Approximate values from a learned model for materials that may not exist (not first-principles results)

When Ca8 Cu2 In1 Zn1 (P4/nmm) is calculated with ML-r2SCAN, the lowest plasma frequency is 2.30 eV. We ran ML-r2SCAN on Cr3 Ni38 Pd3 Si9 Zn1 (R-3m) and found that its lowest plasma frequency is 1.57 eV. We ran ML-r2SCAN on Ca2 Co1 Rh3 (P1) and found that its lowest plasma frequency is 2.62 eV. We ran ML-r2SCAN+rVV10 on Ba12 Ir1 Pt5 (C2/m) and found that its lowest plasma frequency is 2.15 eV. We ran ML-r2SCAN on B2 Fe10 Pd29 Zn35 (Pmn2_1) and found that its lowest plasma frequency is 2.66 eV. We ran ML-r2SCAN on As2 Sc1 Sn1 (I4/mmm) and found that its lowest plasma frequency is 4.43 eV. We ran ML-r2SCAN on Ag1 Ba1 In11 (C2/m) and found that its lowest plasma frequency is 4.58 eV. We ran ML-r2SCAN on Sr3Ga3In2 (P-62m) and found that its lowest plasma frequency is 3.01 eV. We ran ML-r2SCAN on Ac4 Al1 Cu48 Mg2 Y2 (Amm2) and found that its lowest plasma frequency is 3.12 eV. We ran ML-r2SCAN on Gd2 Hf1 Pd5 (Amm2) and found that its lowest plasma frequency is 3.02 eV. When Rh5MgCu2 (Immm) is calculated with ML-r2SCAN, the lowest plasma frequency is 3.66 eV. When HfP (P63/mmc) is calculated with ML-r2SCAN, the lowest plasma frequency is 2.71 eV. When As3 Mg2 Sr1 (Pmc2_1) is calculated with ML-r2SCAN+rVV10, the lowest plasma frequency is 0.60 eV. We ran ML-r2SCAN+rVV10 on Co2Sb4IrPt2Se5 (I4/mmm) and found that its lowest plasma frequency is 1.38 eV. When Ir1 La1 Sr2 (P3m1) is calculated with ML-r2SCAN, the lowest plasma frequency is 2.02 eV. We ran ML-r2SCAN on LaPtAl5 (P4/mmm) and found that its lowest plasma frequency is 3.47 eV. When Al1 Cu4 Zn2 (Cmmm) is calculated with ML-r2SCAN, the lowest plasma frequency is 6.84 eV. We ran ML-r2SCAN on Cu1 O4 Y2 (I4/mmm) and found that its lowest plasma frequency is 0.26 eV. When Be2 Hf1 Ni1 (Cmcm) is calculated with ML-r2SCAN, the lowest plasma frequency is 3.27 eV. When Li6 Nb1 Pd4 Sr6 Zn5 (P1) is calculated with ML-r2SCAN, the lowest plasma frequency is 1.61 eV. When La1 Se6 Sn3 (P2_1/m) is calculated with ML-r2SCAN+rVV10, the lowest plasma frequency is 0.81 eV. When Ca1 Ir2 Mg1 Zn2 (P-3m1) is calculated with ML-r2SCAN, the lowest plasma frequency is 2.59 eV. We ran ML-r2SCAN on C1 Co2 In1 (P6_3/mmc) and found that its lowest plasma frequency is 1.74 eV. We ran ML-r2SCAN+rVV10 on Fe2MnSe6 (C2/m) and found that its lowest plasma frequency is 1.50 eV.